Machine-learning estimates, not calculations

According to surrogate r²SCAN+rVV10, VNi₃(112) on an YOF(0001) substrate (remark: this method failed a lab check: work of separation) has a work of separation of 0.74 J/m².
According to surrogate r²SCAN+rVV10, Sc₅Ge₃(10-11) on a RbLuSe₂(10-14) substrate (remark: this method failed a lab check: work of separation) has a work of separation of 0.97 J/m².